Estimated by a model fitted to DFT

- orthorhombic V₃B₄(110) deposited on orthorhombic SrSn(111): ML-r2SCAN+rVV10 work of interfacial separation 2 J/m²
- P-421m BaS3(001) on F-43m BAs(100): ML-r2SCAN+rVV10 work of interfacial separation 1.2 J/m²
- fcc Cu(111) deposited on rhombohedral AgScO₂(0001): ML-r2SCAN+rVV10 (remark: this method failed a lab check: work of separation) work of interfacial separation 1.9 J/m²
- hexagonal WC(10-10) deposited on monoclinic Ni₅Ge₃(100): ML-r2SCAN+rVV10 work of interfacial separation 4.1 J/m²
- orthorhombic ZrSi(001) deposited on fcc Co(111): ML-r2SCAN+rVV10 work of interfacial separation 3.6 J/m²
- α-V₃S(110) deposited on 1T'-MoTe₂(001): ML-r2SCAN+rVV10 work of interfacial separation 1.2 J/m²
- hexagonal Zr₅Si₃(10-10) deposited on perovskite LaLuO₃(100): ML-r2SCAN+rVV10 (remark: this method failed a lab check: work of separation) work of interfacial separation 2.2 J/m²
- orthorhombic Zr₂Se(010) deposited on trigonal SrMg₂N₂(0001): ML-r2SCAN+rVV10 (remark: this method failed a lab check: work of separation) work of interfacial separation 1.8 J/m²
- tetragonal TiAl₃(112) deposited on monoclinic NbSb₂(20-1): ML-r2SCAN+rVV10 work of interfacial separation 1.9 J/m²
- hexagonal ZrNi₃(0001) deposited on tetragonal Sr₂TiO₄(001): ML-r2SCAN+rVV10 (remark: this method failed a lab check: work of separation) work of interfacial separation 1.3 J/m²
- Pm-3m TiIr3(110) on Pmc21 AlGaN2(100) [wurtzite (11-20)]: ML-r2SCAN+rVV10 (remark: this method failed a lab check: work of separation) work of interfacial separation 2.6 J/m²
- Pnma LaGaO3(100) on Fd-3m Si(110): ML-r2SCAN+rVV10 work of interfacial separation 2 J/m²
- Fe(110) on a zabuyelite-structured Li₂CO₃(001) substrate: ML-r2SCAN+rVV10 (remark: this method failed a lab check: a work of adhesion's change between two substrates) work of separation (WoS) 0.6 J/m²
- Pm-3m TbMg(110) on Fm-3m PbS(100): ML-r2SCAN+rVV10 (remark: this method failed a lab check: work of separation) work of interfacial separation 2 J/m²
- Fm-3m ScSe(100) on Pa-3 PdAs2(100): ML-r2SCAN+rVV10 work of interfacial separation 1.8 J/m²
- F-43m InAs(100) on I-4 ZnGa2Te4(100): ML-r2SCAN+rVV10 work of interfacial separation 0.6 J/m²
- α-CdP₂(110) deposited on rhombohedral NdAlO₃(10-14): ML-r2SCAN+rVV10 work of interfacial separation 0.6 J/m²
- trigonal ZrS₂(0001) deposited on orthorhombic AlGaN₂(100) [wurtzite (11-20)]: ML-r2SCAN+rVV10 work of interfacial separation 0.4 J/m²
- tetragonal FePt(100) deposited on orthorhombic BaPd(111): ML-r2SCAN+rVV10 work of interfacial separation 2.4 J/m²
- P-3m1 ZrTe2(0001) on I41/amd ZrSiO4(100): ML-r2SCAN+rVV10 (remark: this method failed a lab check: work of separation) work of interfacial separation 0.3 J/m²
- orthorhombic CrB(111) deposited on cubic PtAl(100): ML-r2SCAN+rVV10 work of interfacial separation 2.9 J/m²
- Fm-3m Co2FeAl(110) on P3121 BeF2(01-11): ML-r2SCAN+rVV10 (remark: this method failed a lab check: work of separation) work of interfacial separation 0.7 J/m²
- tetragonal Hf₃Ge(110) deposited on cubic ZrIr₃(110): ML-r2SCAN+rVV10 work of interfacial separation 6.5 J/m²
- Y(0001) on MoN-ended MoN(11−20) (δ-MoN structure): ML-r2SCAN+rVV10 (remark: this method has passed no lab check, and failed one on pairs that react) work of separation (WoS) 3.5 J/m²
- F-43m NiMnSb(100) on P-3m1 CaZn2As2(0001): ML-r2SCAN+rVV10 (remark: this method failed a lab check: work of separation) work of interfacial separation 1.8 J/m²
- L21 Co₂FeAl(110) deposited on hexagonal Hf₃Al₃C₅(0001): ML-r2SCAN+rVV10 work of interfacial separation 3.5 J/m²
- tetragonal Zr₃Te(110) deposited on hexagonal TiB₂(10-11): ML-r2SCAN+rVV10 work of interfacial separation 4.2 J/m²
- fcc Rh(100) deposited on orthorhombic SrNb₆O₁₆(010): ML-r2SCAN+rVV10 (remark: this method failed a lab check: work of separation) work of interfacial separation 1.9 J/m²
- cubic La(110) deposited on D03 LaMg₃(110): ML-r2SCAN+rVV10 work of interfacial separation 1.7 J/m²
- hexagonal YB₂(10-11) deposited on rock-salt HoN(100): ML-r2SCAN+rVV10 (remark: this method failed a lab check: work of separation) work of interfacial separation 1.9 J/m²
- P-62m Pt2Ge(10-11) on Fm-3m TaN(100): ML-r2SCAN+rVV10 work of interfacial separation 2.5 J/m²
- Ag(001) on a Re-terminated rhenium diboride-structured ReB₂(0001) substrate: ML-r2SCAN+rVV10 (remark: this method has passed no lab check, and failed one on pairs that react) work of separation (WoS) 3 J/m²